Compound  Functional  Result
I4/mmm Sr3Ti2O7(001) on P42/mnm MgF2(100)  ML-r²SCAN+rVV10 with HSE06 band edges  valence-band edge of Sr3Ti2O7 above that of MgF2 5.3 eV
F-43m GaSb(110) on C2/c BeP2(11-1)  ML-r²SCAN+rVV10 with HSE06 band edges  valence-band edge of GaSb above that of BeP2 0.6 eV